formula & symmetry & functional & refractive index at 589 nm \\
\hline
AlCr$_{2}$Ag$_{3}$Au$_{4}$F$_{18}$ & P2$_{1}$/m & ML-r2SCAN shifted to the HSE06 gap & 1.98 \\
Na$_{2}$Cu$_{2}$NpS$_{4}$ & C2/m & ML-r2SCAN shifted to the HSE06 gap & 2.88 \\
MgBeSe$_{2}$ & P4 & ML-r2SCAN shifted to the HSE06 gap + spin-orbit coupling & 2.32 \\
MgAl2ZnSiAs6 & I-4 & ML-r2SCAN+rVV10 shifted to the HSE06 gap & 3.71 \\
YbSbS$_{4}$ & C2/c & ML-r2SCAN shifted to the HSE06 gap & 2.89 \\
Ca2MnSe3 & Pnma & ML-r2SCAN shifted to the HSE06 gap & 2.56 \\
ZrS$_{2}$I$_{2}$ & C2/m & ML-r2SCAN+rVV10 shifted to the HSE06 gap & 2.63 \\
RuH$_{6}$F$_{2}$ & P2$_{1}$/c & ML-r2SCAN+rVV10 shifted to the HSE06 gap & 1.70 \\
K2CaMgAs2 & P-4m2 & ML-r2SCAN+rVV10 shifted to the HSE06 gap & 2.82 \\
CuAl$_{2}$SbO$_{6}$ & Pna2$_{1}$ & ML-r2SCAN+rVV10 shifted to the HSE06 gap & 1.98 \\
RbSm$_{2}$Ag$_{3}$S$_{5}$ & Cmcm & ML-r2SCAN+rVV10 shifted to the HSE06 gap & 2.72 \\
Bi$_{3}$O$_{2}$(LuO$_{3}$) & Pbam & ML-r2SCAN+U shifted to the HSE06 gap & 2.57 \\
La$_{2}$WO$_{6}$ & C2/c & ML-r2SCAN shifted to the HSE06 gap & 2.12 \\
Rb$_{2}$AgAlSb$_{2}$ & Ibam & ML-r2SCAN+rVV10 shifted to the HSE06 gap & 3.78 \\
AuCu2BiCl6 & R-3 & ML-r2SCAN+rVV10 shifted to the HSE06 gap & 2.34 \\
K$_{6}$NaNp$_{3}$Ag$_{2}$S$_{12}$ & Iba2 & ML-r2SCAN shifted to the HSE06 gap & 2.37 \\